ML estimates for materials that may not exist

[ML-r²SCAN with spin–orbit coupling] C8H16Au2N8Zn in C2/m: spin-orbit-induced spin splitting in the valence band = 0.0 meV